ML estimates for materials that may not exist.

Formula, Space group, Functional, Remark, Top optical phonon [cm⁻¹]
HfK2O3, "Cmc21, orthorhombic", ML-r²SCAN, without LO-TO splitting, 745